Approximate values from a learned model:

ML-r2SCAN+rVV10 gives C2/c Ba2ZnO3(001) on Ia-3 Dy2O3(110) an interface dipole of -0.05 eV. ML-r2SCAN+rVV10 gives cubic Pd (100)/monoclinic Ag2ZnSiS4 (010) an interface dipole of -0.10 eV. ML-r2SCAN+rVV10 predicts that tetragonal ZrSiO4 (110)/trigonal BaMg2Sb2 (10-11) has an interface dipole of 0.26 eV. ML-r2SCAN+rVV10 predicts that hexagonal LaSeF (0001)/rhombohedral CaSnO3 (10-14) has an interface dipole of -0.20 eV. ML-r2SCAN+rVV10 predicts that tetragonal PdSe (001)/tetragonal Cu2ZnSnSe4 (100) has an interface dipole of 0.28 eV. ML-r2SCAN+rVV10 gives cubic Ar (100)/rhombohedral B6As (01-12) an interface dipole of -0.21 eV. ML-r2SCAN+rVV10 gives hexagonal Ti (10-10)/orthorhombic InS (101) an interface dipole of -0.65 eV. ML-r2SCAN+rVV10 gives cubic PbSe (110)/trigonal BaMg2Sb2 (0001) an interface dipole of 0.20 eV. ML-r2SCAN+rVV10 predicts that tetragonal TaAs (001)/cubic MgO (100), lattice match 2 has an interface dipole of 2.70 eV. ML-r2SCAN+rVV10 predicts that monoclinic LaVO4 (001)/monoclinic ScAl3N4 (010) [wurtzite (11-20)] has an interface dipole of 0.48 eV. ML-r2SCAN+rVV10 gives orthorhombic CsCuO (110)/hexagonal BeO (11-20) an interface dipole of -0.44 eV. ML-r2SCAN+rVV10 gives rhombohedral Al4C3 (0001)/tetragonal InGaAs2 (100) [zincblende (110)], lattice match 2 an interface dipole of -0.76 eV.